Every entry in this file is a machine-learned estimate of what the listed functional would return, not a calculated or measured result. Some random noise has been added.

At the ML-estimated HSE06 level, the binding energy (positive if they attract) (between neutral defects) for a defect pair of Se at the O position and the Ti interstitial in α-quartz germanium oxide is -1.7 eV.
Q: What is the ML-estimated HSE06 neutral complex binding energy for substitutional phosphorus on the S site with tellurium substituting for S as its nearest neighbour in 1L-WS2? A: about 1.05 eV.
For substitutional Bi on the Se site complexed with interstitial N (Bi_Se–N_i) in zinc-blende ZnSe (F-43m, No. 216), the ML-estimated HSE06 E_b (> 0 is attractive) for neutral defects is 1.67 eV.
Question: For a substitutional Re impurity at the Ga site complexed with interstitial Al (Re_Ga–Al_i) in gallium nitride (GaN), what is the E_bind (energy cost of separating the pair) for neutral defects in ML-estimated HSE06? Answer: about -0.05 eV.
Based on ML-estimated HSE06, the Eb (positive means attraction) for neutral pair from neutral constituents for a vacancy of B next to Cr on B's site in h-BN (P63/mmc) is estimated at 3.3 eV.
The ML-estimated HSE06 prediction for the binding energy (positive if they attract) (between neutral defects) of the (Zn$_{i}$ + Li$_{i}$) complex in InGaZnO$_{4}$ (P2/m, ordered alloy) is 0.1 eV.
Using ML-estimated HSE06, we find that the complex binding energy (neutral pair from neutral constituents, isolated defects minus complex) for the Nb-Mn pair (Nb_Mo–Mn_Mo) in molybdenite (MoS2) (P6_3/mmc) is 0.39 eV.
Note on a V_Si-Zn_Si pair in ZrSiO4 (zirconium silicate) (I4_1/amd): pairing energy (isolated defects minus complex) for neutral defects with ML-estimated HSE06 is 3.2 eV.
Density functional theory with ML-estimated HSE06 puts the complex binding energy for neutral pair from neutral constituents (energy released on pairing) for a pair made of a Sc substitutional on W and vanadium in an interstitial position in 2H-tungsten diselenide at about 1.71 eV.
The ML-estimated HSE06 data give the binding energy Eb (positive if bound) for neutral defects for a pair made of an interstitial Zr atom and an interstitial W atom (Zr_i–W_i) in α-quartz germania (P3121) as 0.53 eV.
Question: For Re on B's site next to interstitial N in h-BN (P63/mmc), what is the Eb (neutral pair from neutral constituents, energy released on pairing) in ML-estimated HSE06? Answer: 2.4 eV.
